Estimated by a model fitted to DFT

Q: What does ML-estimated r2SCAN+rVV10 give for chromium monoboride (021) [Cmcm] deposited on AuSn4(001) [Ccce]?
A: The ideal work of separation is 2.86 J/m^2.

Q: What does ML-estimated r2SCAN+rVV10 give for iron platinum (100) [P4/mmm] deposited on Ag2BaSnS4(001) [I222] (remark: this method failed a lab check: work of separation)?
A: The ideal work of separation is 2.05 J/m^2.

Q: What does ML-estimated r2SCAN+rVV10 give for CuPN2(110) [I-42d] deposited on magnesium telluride (10-10) [P6_3mc]?
A: The ideal work of separation is 0.78 J/m^2.

Q: What does ML-estimated r2SCAN+rVV10 give for indium antimonide (100) [F-43m] deposited on cadmium oxide (100) [Fm-3m]?
A: The ideal work of separation is 0.79 J/m^2.